Rough figures, taken from calculations and perturbed at random

Crystal, Space group, Case, Functional, Remark, Result
α-quartz SiO2, P3221, Mg on Si's site next to interstitial Na, approximate HSE06, -, E_b (positive means attraction) for E_F = E_v + E_g/2 2.61 eV
cubic Y2O3, Ia-3, Zr on Y's site next to interstitial O, approximate HSE06, -, transition level ε(-2/-1) measured from the VBM 6.18 eV
3C-SiC, F-43m, C on Si's site next to a vacancy of Si, approximate HSE06, C_Si–v_Si can rearrange into a lower defect, transition level ε(-1/0) measured from the VBM 1.39 eV
β-silicon nitride, -, Mg–B complex (Mg_Si–B_Si), approximate HSE06, -, E_b (positive means attraction) for B_Si^{-1} + Mg_Si^{-2} -> (B_Si–Mg_Si)^{-3} -1.37 eV
beta-Ga2O3, C2/m, Si on Ga's site next to a vacancy of O, approximate HSE06, Si_Ga–v_O(+3) has rearranged away from the named sites, E_b (positive means attraction) for Si_Ga^{+1} + v_O^{+2} -> (Si_Ga–v_O)^{+3} -0.39 eV
m-zirconia, -, N–N complex (N_O–N_O), approximate HSE06, -, E_b (positive means attraction) for N_O^{-1} + N_O^{+2} -> (N_O–N_O)^{+1} 2.36 eV
monoclinic hafnium oxide, P21/c, Ti–Si complex (Ti_Hf–Si_Hf), approximate HSE06, some electrons of Si_Hf–Ti_Hf(-3) may be the host's own; Si_Hf–Ti_Hf(-4) may not be converged, transition level ε(-4/-3) measured down from the CBM 0.75 eV
sapphire (alumina), -, H–C complex (H_i–C_O), approximate HSE06, -, transition level ε(-1/0) measured from the VBM 4.1 eV
rocksalt magnesium oxide, -, Ti–N complex (Ti_Mg–N_O), approximate HSE06, -, transition level ε(0/+1) measured down from the CBM 3.07 eV
zircon-type hafnium silicate, -, Al–Al complex (Al_Si–Al_Si), approximate HSE06, -, transition level ε(-2/0) measured from the VBM 0.36 eV
cubic CaF2 (calcium fluoride), Fm-3m, H–F complex (H_i–F_i), approximate HSE06, -, E_b (positive means attraction) for F_i^{-1} + H_i^{-1} -> (F_i–H_i)^{-2} -0.25 eV
zincblende Si0.5Ge0.5, F-43m, "O–B complex (O_i–B_Ge), alloy in an ordered configuration", approximate HSE06, -, "E_b (positive means attraction) for n-type limit, E_F = E_c 0.59 eV"